| Compound | Space group | Case | Theory | Result |
|---|---|---|---|---|
| SnTi3N2 | #194 | - | ML-r²SCAN | Re εr at 633 nm wavelength -8 |
| MnY35Te29Se11 | #99 | - | ML-r²SCAN | visible transmittance T_vis at a film thickness of 10 nm 67 % |
| ZnVTi2C | #123 | - | ML-r²SCAN | logarithmic derivative of the magnetic moment with respect to volume 2.5 |
| Ge2HgSiS4 | #121 | at 300 K | ML-r²SCAN | phonon frequency at which cumulative κ_lat reaches 90% of the total 160 cm-1 |